Estimated by a model fitted to DFT

With surrogate r2SCAN+rVV10, we obtain for AlInN$_2$(100) [wurtzite (11-20)]/BiFeO$_3$(11$\bar{2}$0) a work of interfacial separation of 3.19 J m⁻².
Calculations on Ni$_3$B(010)/BaMg$_2$P$_2$(0001) with surrogate r2SCAN+rVV10 (remark: this method failed a lab check: work of separation) yield a work of interfacial separation of 2.65 J m⁻².
Calculations on ZrSi(001)/Sr$_4$P$_2$O(101) with surrogate r2SCAN+rVV10 (remark: this method failed a lab check: work of separation) yield a work of interfacial separation of 1.2 J m⁻².
Calculations on P63/mmc Zn(0001) on Fm-3m Ag(100) with surrogate r2SCAN+rVV10 yield a work of interfacial separation of 1.79 J m⁻².
With surrogate r2SCAN+rVV10, we obtain for P4/mmm PdHg(101) on P-4m2 CdZnTe2(001) [zincblende (100)] (remark: this method failed a lab check: work of separation) a work of interfacial separation of 0.8 J m⁻².
With surrogate r2SCAN+rVV10, we obtain for Zr$_3$Te(110)/TaIr$_3$(100) a work of interfacial separation of 5.8 J m⁻².
Calculations on Au$_2$O$_3$(110)/AlAs(110) with surrogate r2SCAN+rVV10 yield a work of interfacial separation of 3.72 J m⁻².
Calculations on Pm-3m PrCd(100) on I-43d Y2C3(100) with surrogate r2SCAN+rVV10 yield a work of interfacial separation of 2.11 J m⁻².
Calculations on Pa-3 PdSb2(111) on P-31c Ti3O(0001) with surrogate r2SCAN+rVV10 yield a work of interfacial separation of 3.39 J m⁻².
Calculations on Mo(110) on RuB2(210) (ruthenium diboride structure) with surrogate r2SCAN+rVV10 (remark: this method has passed no lab check, and failed one on pairs that react) yield a work of separation (WoS) of 4.55 J m⁻².
Calculations on P42/nmc Nb4O5(100) on Fm-3m Yb(110) with surrogate r2SCAN+rVV10 yield a work of interfacial separation of 2.42 J m⁻².
With surrogate r2SCAN+rVV10, we obtain for SrCN$_2$(01$\bar{1}$2)/GeSe(100) a work of interfacial separation of 0.42 J m⁻².
Calculations on P4/nmm BaHCl(001) on Fm-3m NaCl(100) with surrogate r2SCAN+rVV10 yield a work of interfacial separation of 0.22 J m⁻².
With surrogate r2SCAN+rVV10, we obtain for ZnSnF$_6$(01$\bar{1}$2)/Ba$_3$As$_2$O$_8$(0001) a work of interfacial separation of 0.31 J m⁻².
Calculations on MgCu$_2$(100)/ScGe(010) with surrogate r2SCAN+rVV10 yield a work of interfacial separation of 2.03 J m⁻².
With surrogate r2SCAN+rVV10, we obtain for Cmcm YGe3(010) on Pm-3m AuZn(111) a work of interfacial separation of 2.83 J m⁻².
Calculations on MgB$_2$(10$\bar{1}$1)/Hf(0001) with surrogate r2SCAN+rVV10 yield a work of interfacial separation of 3.85 J m⁻².
Calculations on K$_2$Pt(111)/NdAlO$_3$(10$\bar{1}$1) with surrogate r2SCAN+rVV10 yield a work of interfacial separation of 0.93 J m⁻².
With surrogate r2SCAN+rVV10, we obtain for Rb2PtCl6 (111) with a MgCu2 (100) overlayer (remark: this method failed a lab check: work of separation) a work of interfacial separation of 1.04 J m⁻².
Calculations on Cr(110) on SnO(001) (litharge structure) with surrogate r2SCAN+rVV10 (remark: this method failed a lab check: a work of adhesion's change between two substrates) yield a work of separation (WoS) of 1.62 J m⁻².
With surrogate r2SCAN+rVV10, we obtain for Ag$_3$Sn(001)/AlN(10$\bar{1}$0) (remark: this method failed a lab check: work of separation) a work of interfacial separation of 1.7 J m⁻².
Calculations on Ag(111)/Y$_3$TaO$_7$(100) with surrogate r2SCAN+rVV10 (remark: this method failed a lab check: work of separation) yield a work of interfacial separation of 0.66 J m⁻².
Calculations on C2/m Ni3Sn4(100) on P-3m1 MgCl2(0001) with surrogate r2SCAN+rVV10 (remark: this method failed a lab check: work of separation) yield a work of interfacial separation of 0.45 J m⁻².
Calculations on In(101)/CuBS$_2$(110) with surrogate r2SCAN+rVV10 (remark: this method failed a lab check: work of separation) yield a work of interfacial separation of 0.45 J m⁻².